Surrogate-model predictions

Crystal & Method & Remark & W_sep [J m⁻²] \\
\hline
cubic CdS (110)/hexagonal SrP (101̄0) interface & ML-estimated r²SCAN+rVV10 & - & 1.01 \\
interface between Y (0001) and ReB₂ (112̄0) & ML-estimated r²SCAN+rVV10 & this method has passed no lab check, and failed one on pairs that react & 3.95 \\
P42/mnm Ti2N(110) on I4/mmm TiAl3(101) & ML-estimated r²SCAN+rVV10 & - & 3.77 \\
Im-3m Mo(110) on Fm-3m RbCl(110) & ML-estimated r²SCAN+rVV10 & this method failed a lab check: work of separation & 0.47 \\
CsCl-type TbMg (100)/tetragonal BiOF (001) interface & ML-estimated r²SCAN+rVV10 & this method failed a lab check: work of separation & 2.78 \\
body-centered cubic V (111)/face-centered cubic Rh (111) interface & ML-estimated r²SCAN+rVV10 & - & 5.74 \\
P4/mmm FePd(001) on I41/a SrZnF4(001) & ML-estimated r²SCAN+rVV10 & this method failed a lab check: work of separation & 1.17 \\
Fm-3m LaTe(100) on R-3m Sr3V2O8(01-12) & ML-estimated r²SCAN+rVV10 & this method failed a lab check: work of separation & 0.91 \\
P-62m Pd2Si(0001) on Fm-3m Ar(111) & ML-estimated r²SCAN+rVV10 & this method failed a lab check: work of separation & 0.24 \\
I-4 Ti3Ge(101) on R-3 ZnSnF6(01-12) & ML-estimated r²SCAN+rVV10 & this method failed a lab check: work of separation & 3.64 \\
hexagonal MnSb (101̄1)/rhombohedral SrNiF₆ (112̄0) interface & ML-estimated r²SCAN+rVV10 & this method failed a lab check: work of separation & 2.52 \\
interface between Co (0001) and Ti-terminated Ti₂SC (0001) & ML-estimated r²SCAN+rVV10 & this method has passed no lab check, and failed one on pairs that react & 4.69 \\
AlB2-type ThNi₂ (101̄0)/cubic LaCd (110) interface & ML-estimated r²SCAN+rVV10 & - & 2.9 \\
rhombohedral Al₄C₃ (0001)/trigonal HfSe₂ (0001) interface & ML-estimated r²SCAN+rVV10 & - & 0.41 \\
P4/nmm TaMoN(001) on P4/mbm Mo3B2(100) & ML-estimated r²SCAN+rVV10 & - & 3.62 \\
Pm-3m NdCd(110) on P63/mmc Zn(0001) & ML-estimated r²SCAN+rVV10 & - & 1.74 \\
orthorhombic AuSn₄ (001)/hexagonal MoSe₂ (0001) interface & ML-estimated r²SCAN+rVV10 & this method failed a lab check: work of separation & 0.42 \\
cubic TiW (110) [bcc (110)]/rhombohedral BiAlO₃ (112̄0) interface & ML-estimated r²SCAN+rVV10 & this method failed a lab check: work of separation & 3.76 \\
cubic Ge (100)/rhombohedral NaYS₂ (0001) interface & ML-estimated r²SCAN+rVV10 & - & 0.41 \\
P-3m1 MgCl2(0001) on Fm-3m K2S(111) & ML-estimated r²SCAN+rVV10 & - & 0.14 \\
P-4m2 AlGaAs2(001) [zincblende (100)] on F-43m InP(100) & ML-estimated r²SCAN+rVV10 & - & 1.8 \\
cubic LaCd (110)/monoclinic Ta₂O₅ (100) interface & ML-estimated r²SCAN+rVV10 & this method failed a lab check: work of separation & 1.44 \\
tetragonal Pd₄S (001)/rhombohedral Ga₂O₃ (011̄2) interface & ML-estimated r²SCAN+rVV10 & this method failed a lab check: work of separation & 1.93 \\
interface between Ir (001) and V-terminated V₃Si (001) & ML-estimated r²SCAN+rVV10 & this method has passed no lab check, and failed one on pairs that react & 5.9 \\